Estimates from a network trained on simulations for real and hypothetical materials:

crystal; space group; functional; remark; result
non-crystalline Ta0.66B0.26W0.08; -; ML-DFT-r2SCAN; a learned potential made the glass; density (d) 15.23 g/cm³
C7H5IN4; P-1; ML-r2SCAN+rVV10; -; hole mass 5.3 m₀
Pt7Co6GaMg2(10-12) surface; P3m1; ML-DFT-r2SCAN; -; specific surface energy 1.66 J/m²
Co5RuGa6; Cmmm; ML-DFT-r2SCAN; -; plasma frequency 3.87 eV